Machine-learning estimates, not calculations

Compound	Space group	System	Theory	Remark	Result
monoclinic HfO2	P21/c	Re on Hf's site next to interstitial Cu	ML-HSE	-	binding energy of the complex (Re<sub>Hf</sub> (q = +2) + Cu<sub>i</sub> (q = +1) -> (Re<sub>Hf</sub>-Cu<sub>i</sub>) (q = +3), positive means attraction) -0.04 eV
monoclinic Ga<sub>2</sub>O<sub>3</sub>	-	V<sub>Ga</sub>-P<sub>Ga</sub> complex	ML-HSE	shallow levels aren't counted	acceptor ionization energy (0/-1) 1.6 eV
ZrO2	P42/nmc	Pt migration by the interstitial mechanism, tetragonal, charge 0	ML-predicted HSE	-	migration barrier 1.51 eV
corundum Al<sub>2</sub>O<sub>3</sub>	-	diffusion of the Se<sub>O</sub>-V<sub>O</sub> complex, q=+2	ML-predicted r²SCAN	-	migration barrier 2.72 eV
4H-SiC	P63mc	F on C's site next to interstitial C	ML-predicted HSE	-	binding energy of the complex (neutral defects, positive means attraction) 4.99 eV
ZnO	-	Ti<sub>Zn</sub>-In<sub>Zn</sub> complex	ML-predicted HSE	-	binding energy of the complex (neutral defects, positive means attraction) -0.26 eV
alpha-quartz GeO<sub>2</sub>	-	Zn<sub>Ge</sub>-Si<sub>Ge</sub> complex	estimated HSE	-	binding energy of the complex (Si<sub>Ge</sub> (q = 0) + Zn<sub>Ge</sub> (q = -1) -> (Si<sub>Ge</sub>-Zn<sub>Ge</sub>) (q = -1), positive means attraction) 0.32 eV
AlN	-	Li<sub>i</sub>-Li<sub>Al</sub> complex	ML-estimated HSE	-	binding energy of the complex (Li<sub>Al</sub> (q = -2) + Li<sub>i</sub> (q = +1) -> (Li<sub>Al</sub>-Li<sub>i</sub>) (q = -1), positive means attraction) 2.01 eV